We used a machine-learned model to estimate what the named method would give for every value below; these are not calculations or measurements. Some random noise has been added.

The defect-pair binding energy (all species neutral, positive for attraction) obtained with ML-predicted HSE06 for Y2O3 (Ia-3) with Ta occupying one Y site sitting right next to one P atom in place of a host Y atom is about 1.5 eV.
In the ML-predicted HSE06 description of a defect pair in zinc-blende ZnTe with P on the Te sublattice next to Ni at an interstitial site (remark: all defects neutral), the defect-defect binding energy is 2.13 eV.
With ML-predicted HSE06, the pair binding strength (energy by which the neutral pair lies below its separate neutral constituents) for an interstitial Mn atom as a nearest neighbour of S at a site normally held by O in monoclinic ZrO2 is 0.4 eV.
What does ML-predicted HSE06 give for the pair binding energy (energy of the isolated neutral defects minus that of the neutral pair) of a pair of adjacent defects in GaN comprising a vacant N site and Mn substituting for Ga? about 0.67 eV.
For the Mo_Hf substitutional defect directly beside the Cd_Hf substitutional defect in polar orthorhombic HfO2, we find the ML-predicted HSE06 pair binding energy (energy of the isolated neutral defects minus that of the neutral pair) to be about 2.3 eV.
[ML-predicted HSE06] The pairwise binding energy for Sn occupying one Sr site with interstitial F as its nearest neighbour in tetragonal SrTiO3 (remark: all defects neutral) is 3.5 eV.
For the 1NN complex of P occupying one O site with a single Au interstitial in zircon, ZrSiO4, ML-predicted HSE06 gives the pair stabilization energy (energy saved by combining two neutral defects into a neutral complex) as 1.97 eV.
The ML-predicted HSE06 functional places the binding energy (drop in energy from two distant neutral defects to one neutral pair) for bixbyite In2O3 with C on the In sublattice sitting right next to N on the O sublattice at about 2.6 eV.
Q: What is the ML-predicted HSE06 pair stabilization energy (energy saved by combining two neutral defects into a neutral complex) for the B_Al substitutional defect adjacent to F on the O sublattice in rhombohedral LaAlO3? A: about 1.4 eV.
Q: What is the ML-predicted HSE06 binding energy (energy released when two neutral defects form a neutral pair) for an empty O lattice site in the first coordination shell of a single Re atom replacing Zr in zircon, ZrSiO4? A: about 2.9 eV.
What does ML-predicted HSE06 give for the binding energy (energy released when two neutral defects form a neutral pair) of the nearest-neighbour configuration of Na at an interstitial site and one Sb atom in place of a host O atom in Al2O3 (C2/m)? 2.75 eV.
At the ML-predicted HSE06 level, the binding energy (neutral pair relative to its separate neutral parts, positive if bound) for an extra vanadium atom between lattice sites in the first coordination shell of Fe at an interstitial site in GaN is 2.5 eV.
The ML-predicted HSE06 value of the association energy (energy released on pairing, with all species neutral) for β-Ga2O3 with one Se atom in place of a host O atom sitting right next to the Cr_i defect is -0.2 eV.
In this work, the defect binding energy (pair and separate parts all uncharged, positive means bound) for the C interstitial paired with the Be-on-B substitution at nearest-neighbour distance in cubic BN at the ML-predicted HSE06 level is about 2.3 eV.
Within ML-predicted HSE06, the binding energy (drop in energy from two distant neutral defects to one neutral pair) for the B_Ti substitutional defect as a nearest neighbour of the La-on-Ti substitution in rutile TiO2 comes to 1.1 eV.
Here the defect-pair binding energy for a defect pair in ZrO2 with substitutional N on the O site next to the Bi_Zr substitutional defect (remark: all defects neutral) is given by ML-predicted HSE06 as 3.3 eV.
Modelling one O atom in place of a host C atom and a single O interstitial side by side in 3C-SiC (remark: all defects neutral) with ML-predicted HSE06, one finds that the binding energy is about 4.50 eV.
With exchange and correlation described by ML-predicted HSE06, the pairing energy (isolated neutral defects minus neutral pair, positive if bound) for GaN containing one Li atom in an interstitial position and one Li atom in an interstitial position as nearest neighbours is 1.16 eV.
